## monoclinic CeThTi6O16 (Cm)
ML-DFT (r2SCAN) results
static dielectric constant: 46.0

## hexagonal AgCrSe2 (silver chromium diselenide) (P6_3/mmc)
ML-r2SCAN and r2SCAN+rVV10 results
static dielectric constant: 12.5

## rhombohedral Ba3CaPdO6 (R-3c)
ML-DFT (r2SCAN) results
static dielectric constant: 14.4

## tetragonal BaLa2PdO5 (P4/mbm)
ML-DFT (r2SCAN) results
static dielectric constant: 28.8

## RuIrTaSe6 (P1)
ML-r2SCAN and r2SCAN+rVV10 results
static dielectric constant: 17.0

## monoclinic YSe2 (yttrium diselenide) (P2_1/c)
ML-r2SCAN+rVV10 results
static dielectric constant: 27.4

## monoclinic LiGdTa2O7 (Cm)
ML-DFT (r2SCAN) results
static dielectric constant: 37.6

## tetragonal Y2VO4(PO4) (I-4m2)
ML-DFT (r2SCAN) results
static dielectric constant: 9.7

## trigonal BaFeCo2AsO9 (P312)
ML-r2SCAN+U and HSE06 results
static dielectric constant: 12.1

## monoclinic TlAuZrTe3 (P2_1/m)
ML-DFT (r2SCAN) results
static dielectric constant: 32.9

## rhombohedral Sr24TaNb15O64 (R3m)
ML-r2SCANh results
static dielectric constant: 15.1

## monoclinic Bi4MgS7 (Cm)
ML-DFT (r2SCAN) results
static dielectric constant: 69

## BaBi2PtO5 (P-4b2)
ML-PBEsol+U results
static dielectric constant: 31.3

## orthorhombic LiBiZnO2(SO4) (Pnma)
ML-r2SCAN, with HSE06's ε∞ results
static dielectric constant: 14.7

## rhombohedral RbYTi2O6 (R-3)
ML-PBE0 results
static dielectric constant: 16.8

## orthorhombic NaMgAs (Immm)
ML-DFT (r2SCAN) results
static dielectric constant: 14.4